ML estimates for materials that may not exist (not calculations).

## junction between β-(InₓGa₁₋ₓ)₂O₃ (x = 0.25) and β-(AlₓGa₁₋ₓ)₂O₃ (x = 0.25) (substrate: β-Ga₂O₃(001))
an ML model of a dielectric-dependent hybrid + SOC results
remark: this method failed a lab check
conduction band offset (β-Al₀.₅Ga₁.₅O₃ relative to β-In₀.₅Ga₁.₅O₃): 0.71 eV

## junction between Ba₀.₅Pb₀.₅Zr₀.₂₅Hf₀.₇₅O₃ and BiGaO₃ (substrate: KTaO₃(001))
an ML model of a dielectric-dependent hybrid + SOC results
remark: this method failed a lab check
conduction band offset (BiGaO₃ relative to Ba₀.₅Pb₀.₅Zr₀.₂₅Hf₀.₇₅O₃): -0.44 eV

## junction between Ba₀.₅Pb₀.₅Hf₀.₂₅Sn₀.₇₅O₃ and SrₓPb₁₋ₓZrO₃ (x = 0.5) (substrate: KTaO₃(001))
an ML model of a dielectric-dependent hybrid + SOC results
remark: this method failed a lab check
conduction band offset (Sr₀.₅Pb₀.₅ZrO₃ relative to Ba₀.₅Pb₀.₅Hf₀.₂₅Sn₀.₇₅O₃): 0.71 eV

## β-Al0.5In0.25Ga1.25O3/β-Al1.5Ga0.5O3 on β-Ga2O3(−201)
an ML model of a dielectric-dependent hybrid + SOC results
remark: this method failed a lab check
conduction band offset (β-Al₁.₅Ga₀.₅O₃ relative to β-Al₀.₅In₀.₂₅Ga₁.₂₅O₃): 0.92 eV

## junction between La₀.₅Bi₀.₅Sc₀.₇₅In₀.₂₅O₃ and SrSnO₃ (substrate: CaZrO₃(001))
an ML model of a dielectric-dependent hybrid + SOC results
remark: this method failed a lab check
conduction band offset (SrSnO₃ relative to La₀.₅Bi₀.₅Sc₀.₇₅In₀.₂₅O₃): -0.94 eV

## junction between K₀.₅Ag₀.₅Ta₀.₅Nb₀.₅O₃ and AgTaO₃ (substrate: BaSn₀.₅Ge₀.₅O₃(001))
an ML model of a dielectric-dependent hybrid + SOC results
remark: this method failed a lab check
conduction band offset (AgTaO₃ relative to K₀.₅Ag₀.₅Ta₀.₅Nb₀.₅O₃): 0.46 eV

## junction between SrₓPb₁₋ₓHfO₃ (x = 0.5) and KTaO₃ (substrate: SrTiO₃(001))
an ML model of a dielectric-dependent hybrid + SOC results
remark: this method failed a lab check
conduction band offset (KTaO₃ relative to Sr₀.₅Pb₀.₅HfO₃): -1.20 eV

## junction between β-Al₀.₅In₀.₂₅Ga₁.₂₅O₃ and β-AlInₓGa₁₋ₓO₃ (x = 0.5) (substrate: β-Al₀.₇₅Ga₁.₂₅O₃(2̄01))
an ML model of a dielectric-dependent hybrid + SOC results
remark: this method failed a lab check
conduction band offset (β-AlIn₀.₅Ga₀.₅O₃ relative to β-Al₀.₅In₀.₂₅Ga₁.₂₅O₃): -0.02 eV

## junction between PbSnO₃ and CaZrO₃ (substrate: SrZrO₃(001))
an ML model of a dielectric-dependent hybrid + SOC results
remark: this method failed a lab check
conduction band offset (CaZrO₃ relative to PbSnO₃): 2.13 eV

## junction between β-(AlₓGa₁₋ₓ)₂O₃ (x = 0.375) and β-(InₓGa₁₋ₓ)₂O₃ (x = 0.125) (substrate: β-Al₁.₂₅In₀.₅Ga₀.₂₅O₃(2̄01))
an ML model of a dielectric-dependent hybrid + SOC results
remark: this method failed a lab check
conduction band offset (β-In₀.₂₅Ga₁.₇₅O₃ relative to β-Al₀.₇₅Ga₁.₂₅O₃): -0.57 eV

## junction between SrZrO₃ and LaₓY₁₋ₓLuO₃ (x = 0.5) (substrate: PrScO₃(001))
an ML model of a dielectric-dependent hybrid + SOC results
remark: this method failed a lab check
conduction band offset (La₀.₅Y₀.₅LuO₃ relative to SrZrO₃): 1.61 eV

## junction between β-(AlₓGa₁₋ₓ)₂O₃ (x = 0.25) and β-(AlₓGa₁₋ₓ)₂O₃ (x = 0.625) (substrate: β-Al₀.₂₅Ga₁.₇₅O₃(001))
an ML model of a dielectric-dependent hybrid + SOC results
remark: this method failed a lab check
conduction band offset (β-Al₁.₂₅Ga₀.₇₅O₃ relative to β-Al₀.₅Ga₁.₅O₃): 0.73 eV

## KNbO3/BaHf0.5Sn0.5O3 on BaHf0.5Ti0.5O3(001)
an ML model of a dielectric-dependent hybrid + SOC results
remark: this method failed a lab check
conduction band offset (BaHf₀.₅Sn₀.₅O₃ relative to KNbO₃): 3.37 eV

## junction between SrHfₓSn₁₋ₓO₃ (x = 0.5) and KNbO₃ (substrate: SrZrO₃(001))
an ML model of a dielectric-dependent hybrid + SOC results
remark: this method failed a lab check
conduction band offset (KNbO₃ relative to SrHf₀.₅Sn₀.₅O₃): -3.13 eV

## junction between β-AlGaO₃ and β-(AlₓGa₁₋ₓ)₂O₃ (x = 0.75) (substrate: β-Al₀.₇₅Ga₁.₂₅O₃(001))
an ML model of a dielectric-dependent hybrid + SOC results
remark: this method failed a lab check
conduction band offset (β-Al₁.₅Ga₀.₅O₃ relative to β-AlGaO₃): 0.39 eV

## junction between CaSnₓTi₁₋ₓO₃ (x = 0.75) and LaAlO₃ (substrate: LaGa₀.₇₅Sc₀.₂₅O₃(001))
an ML model of a dielectric-dependent hybrid + SOC results
remark: this method failed a lab check
conduction band offset (LaAlO₃ relative to CaSn₀.₇₅Ti₀.₂₅O₃): 0.43 eV

## PbZrO3/LaLuO3 on Ba0.5Ca0.5Hf0.75Ge0.25O3(001)
an ML model of a dielectric-dependent hybrid + SOC results
remark: this method failed a lab check
conduction band offset (LaLuO₃ relative to PbZrO₃): 3.07 eV

## junction between Ba₀.₅Pb₀.₅Hf₀.₇₅Ti₀.₂₅O₃ and KTaₓSb₁₋ₓO₃ (x = 0.75) (substrate: NdGaO₃(001))
an ML model of a dielectric-dependent hybrid + SOC results
remark: this method failed a lab check
conduction band offset (KTa₀.₇₅Sb₀.₂₅O₃ relative to Ba₀.₅Pb₀.₅Hf₀.₇₅Ti₀.₂₅O₃): -0.46 eV

## Ba0.5Pb0.5Hf0.5Ti0.5O3/Ba0.5Sr0.5Zr0.75Sn0.25O3 on YInO3(001)
an ML model of a dielectric-dependent hybrid + SOC results
remark: this method failed a lab check
conduction band offset (Ba₀.₅Sr₀.₅Zr₀.₇₅Sn₀.₂₅O₃ relative to Ba₀.₅Pb₀.₅Hf₀.₅Ti₀.₅O₃): 1.47 eV

## junction between NaTaₓSb₁₋ₓO₃ (x = 0.25) and SrSnO₃ (substrate: LaScO₃(001))
an ML model of a dielectric-dependent hybrid + SOC results
remark: this method failed a lab check
conduction band offset (SrSnO₃ relative to NaTa₀.₂₅Sb₀.₇₅O₃): 0.63 eV

## junction between LaScO₃ and BaₓPb₁₋ₓZrO₃ (x = 0.5) (substrate: BaZr₀.₇₅Sn₀.₂₅O₃(001))
an ML model of a dielectric-dependent hybrid + SOC results
remark: this method failed a lab check
conduction band offset (Ba₀.₅Pb₀.₅ZrO₃ relative to LaScO₃): -1.10 eV

## junction between NaTaₓSb₁₋ₓO₃ (x = 0.75) and BaₓPb₁₋ₓTiO₃ (x = 0.5) (substrate: LSAT(001))
an ML model of a dielectric-dependent hybrid + SOC results
remark: this method failed a lab check
conduction band offset (Ba₀.₅Pb₀.₅TiO₃ relative to NaTa₀.₇₅Sb₀.₂₅O₃): -0.81 eV

## junction between LaAlO₃ and YLuO₃ (substrate: Ba₀.₅Sr₀.₅TiO₃(001))
an ML model of a dielectric-dependent hybrid + SOC results
remark: this method failed a lab check
conduction band offset (YLuO₃ relative to LaAlO₃): 1.33 eV

## junction between β-(AlₓGa₁₋ₓ)₂O₃ (x = 0.375) and β-Al₁.₅In₀.₂₅Ga₀.₂₅O₃ (substrate: β-AlIn₀.₂₅Ga₀.₇₅O₃(001))
an ML model of a dielectric-dependent hybrid + SOC results
remark: this method failed a lab check
conduction band offset (β-Al₁.₅In₀.₂₅Ga₀.₂₅O₃ relative to β-Al₀.₇₅Ga₁.₂₅O₃): 0.23 eV